Neural-network predictions for known or invented materials (not first-principles results).

MoBrCl3 in No. 12 by ML-r²SCAN -> elastic shear modulus 6 GPa
BiB3O6 in C2/c by ML-PBEsol -> elastic shear modulus 50 GPa
In14BMo8O45 in P-1 by ML-r²SCAN -> elastic shear modulus 67 GPa
La2Si2As2Cu3H in P21 by ML-PBEsol -> elastic shear modulus 58 GPa